Rough figures, taken from calculations and perturbed at random

formula	space group	system	functional	remark	result
C-type Sc2O3	-	F_O-F_O complex	approximate HSE06	-	binding energy of the pair in charge state -1 0.14 eV
cubic Y2O3	-	H interstitial in the first coordination shell of a vacancy left by a missing O atom	approximate HSE06	-	complex binding energy for total charge +3 -0.07 eV
α-quartz SiO2	-	complex of a Zr atom occupying a Si site and an extra, interstitial Li atom	approximate HSE06	-	binding energy associated with Zr_Si(0) + Li_i(+1) → Zr_Si–Li_i(+1) -0.08 eV
monoclinic ZrO2	-	interstitial F atom directly beside an interstitial F atom	approximate HSE06	the host may rearrange around F_i–F_i(0); the host may rearrange around F_i(0); F_i can rearrange into a lower defect	neutral binding energy 1.22 eV
SiC	-	Ti(i) with charge +4, 3C	approximate r2SCAN	-	diffusion barrier (in all three dimensions) 3.16 eV
hexagonal GaN	-	As_N substitutional defect with C on the N sublattice as its nearest neighbour	approximate HSE06	-	binding energy (positive if they attract) (Fermi level at mid-gap) -0.22 eV
α-Al2O3	R-3c	C on Al's site next to Ti on Al's site	approximate HSE06	C_Al–Ti_Al(-3) has rearranged away from the named sites; the host may rearrange around C_Al(-3)	binding energy (positive if they attract) (C_Al(-3) + Ti_Al(0) → C_Al–Ti_Al(-3)) 1.12 eV
fluorite CaF2	-	complex of one Y atom in place of a host Ca atom and Y at a site normally held by Ca at nearest-neighbour separation	approximate HSE06	the host may rearrange around Y_Ca–Y_Ca(0); the host may rearrange around Y_Ca(-1)	binding energy (positive if they attract) (Y_Ca(-1) + Y_Ca(+1) → Y_Ca–Y_Ca(0)) 0.5 eV
ZnSe	F-43m	interstitial K, q = +1, zinc-blende	approximate HSE06	-	migration enthalpy (in all three dimensions) 0.66 eV
wurtzite AlN	-	Y in place of one Al atom paired with a missing N atom	approximate HSE06	-	transition level for +2/+1 relative to the VBM 0.9 eV
silicon	-	one Al atom in place of a host Si atom directly beside a single Al atom replacing Si	approximate HSE06	-	binding energy of the neutral pair 0.88 eV
β-Si3N4	P63/m	B_Si-Hf_Si complex	approximate HSE06	some electrons of B_Si–Hf_Si(-3) may be the host's own; some electrons of Hf_Si(-2) may be the host's own	binding energy (positive if they attract) (Fermi level at the conduction band's bottom) -0.37 eV
Ta	Im-3m	interstitial boron diffusion, bcc	approximate r2SCAN	-	migration barrier (in all three dimensions) 1.25 eV
anatase TiO2	-	Nb replacing a Ti atom next to the O vacancy	approximate HSE06	-	neutral binding energy -0.49 eV
β-Ga2O3	-	Si_Ga substitutional defect in the first coordination shell of substitutional N on the O site	approximate HSE06	-	E_B (neutral) 2.47 eV
HfSiO4	I41/amd	vacancy-mediated F_O (V_O partner), q = +3, zircon-type	approximate r2SCAN	The guest and the vacancy have formal charges of one sign, so they may repel, and be kept together only by the definition; The r2SCAN search in 324 sites also met a path whose top is at only about 1.7 eV	long-range migration barrier (in all three dimensions) 2.22 eV